formula; space group; method; Θ_D [K]
tetragonal VCo4; I4/m; ML-r2SCAN; 497
tetragonal Fe3VC2Sb2; P42/mmc; ML-r2SCAN; 375
rhombohedral AsSn3(VO4)6; R3; ML-r²SCAN+U; 358
monoclinic CuAuTeSe3; P21/m; ML-r2SCAN; 195
orthorhombic Be3ZnO4; Pmmm; ML-r2SCAN; 883
tetragonal SrMg3ZnTe4Se2; P-4m2; ML-r²SCAN+rVV10; 196
MgInP2Se; P21; ML-r²SCAN+rVV10; 276
rhombohedral VMoC; R-3m; ML-r2SCAN; 639